Machine-learning estimates, not calculations

{"compound": "monoclinic HfO2", "system": "first-neighbour pair formed by the O monovacancy and Re substituting for Hf", "method": "estimated HSE06", "binding energy for all-neutral constituents [eV]": 0.93}